| crystal | symmetry | case | method | remark | result |
|---|---|---|---|---|---|
| Hg₂ZnS₃ | No. 36 | point defect O_S, in the growth regime where the defect forms most readily | ML-r²SCAN with HSE06 band edges | further charges may be stable | midgap formation energy 0.80 eV |
| P63/mmc Hf(10-11) on Cmc21 Sr2Nb2O7(010) | - | - | ML-r²SCAN+rVV10 with HSE06 band edges | this method failed a lab check | electron injection barrier -0.05 eV |